Al0.875Ga0.125As0.3125Sb0.6875/InAsP (75% P) grown on InP(001) by ML-HSE06 + SOC (remark: this method failed a lab check) => valence-band offset (first layer minus the second layer) 0.54 eV
Fm-3m NaF(100) on Fm-3m AcH2(111) by ML-r²SCAN+rVV10 (remark: this method failed a lab check) => work of separation 0.55 J/m2
PdP2O6(010) on a GeSb2Te4(0001) substrate by ML-r²SCAN+rVV10 (remark: this method failed a lab check) => work of separation 0.33 J/m2
ScWC2 (Pnma), (103) surface by ML-r²SCAN+rVV10 => E_vac − EF 3.95 eV
KTa(AsO4)2 (C2/m) by ML-r2SCAN => hole effective mass mh* 4.6 m₀
Br in hcp Co at 600 K by ML-r2SCAN => GB segregation free energy -1.11 eV
BeAs2 (C2/c), Sn on As's site by ML-r²SCAN with HSE06 band edges (remark: further charges may be stable) => (+/0) CTL above the VBM 0.01 eV
Na0.5Ag0.5NbO3/LaGaO3 grown on SrTiO3(001) by an ML model of a dielectric-dependent hybrid + SOC (remark: this method failed a lab check) => conduction-band offset (second layer minus the first layer) 2.47 eV
interface between AuPb2 and O-terminated diamond(100) by ML-r²SCAN with HSE06 band edges (remark: this method failed a lab check) => ΦBn 2.87 eV
Cr-doped Co at 900 K by ML-r2SCAN => GB segregation free energy -0.20 eV
a-Ge27S22Te51 by ML-r²SCAN+rVV10 (remark: a learned potential made the glass) => formation energy -0.05 eV per atom
Ag(001) coating on K-terminated KMgF3(001) (cubic perovskite structure) by ML-r²SCAN+rVV10 (remark: this method failed a lab check) => work of separation 0.30 J/m2
a-Hf0.85Lu0.11Ta0.04OxNy (N/(N+O) = 0.5) by ML-r²SCAN+rVV10 (remark: a learned potential made the glass) => tensile modulus 160 GPa
SnCu5Sr5 (#43) by ML-r2SCAN => shear elastic modulus 16.5 GPa
double-layer NiSeO3 by ML-r²SCAN+rVV10 (remark: this method failed a lab check) => work of separation 0.344 J/m2
P4O8(111) surface (#15) by ML-r²SCAN+rVV10 => surface energy 0.25 J/m2
PuSrBa2O6 (#14) by ML-HSE06 => estimated bandgap 2.87 eV
Ir3Ge7(100) on a HfB2(0001) substrate by ML-r²SCAN+rVV10 (remark: this method failed a lab check) => work of separation 3.87 J/m2
ScBa3Se5(10-12) surface (#193) by ML-r2SCAN => surface energy 0.48 J/m2
Zn(10-10)/1L MoSe2 junction by ML-r²SCAN+rVV10 with HSE06 band edges (remark: this method failed a lab check) => ΦBn 0.71 eV
Mg4P6ON12 (#217), point defect Li_Mg by ML-r²SCAN with HSE06 band edges (remark: further charges may be stable) => (0/−) CTL above the VBM 1.23 eV
CrBAsSe (#26) by ML-r2SCAN => shear elastic modulus 70 GPa
a-Ge34Sb33Te33 by an ML model of a learned potential => dens. 5.66 g cm⁻³
Sc2Hf2O7 on top of Ge by ML-r²SCAN with hybrid band edges (remark: a learned potential made the glass; this method failed a lab check) => conduction band discontinuity (barrier for electrons) 2.72 eV
Pd2LaSbAs (#129) by ML-r2SCAN => plasma energy ħω_p 3.71 eV
InGaAs (43.75% In)/AlAsP (25% P) grown on GaAs(001) by ML-HSE06 + SOC (remark: this method failed a lab check) => conduction-band offset (second layer minus the first layer) 0.33 eV
ZrNb2Po3Ru3 (#143) by ML-r2SCAN => compression modulus 116 GPa
BaGe3Se4 (#6) by ML-GW (G0W0 from r²SCAN) => estimated bandgap 1.45 eV
Cs2BaV4O12 (P4/mmm) by ML-r2SCAN => ε_inf 3.09
C5H2Cl2N4 (R-3c), at 300 K by ML-r²SCAN+rVV10 => lattice thermal conductivity without isotope scattering 1.56 W/(m·K)
NiAl(110) on CaO(110) (rock salt structure) by ML-r²SCAN+rVV10 (remark: this method failed a lab check) => work of separation 1.72 J/m2
AgSrBa3(021) surface (#8) by ML-r2SCAN => E_vac − EF 2.42 eV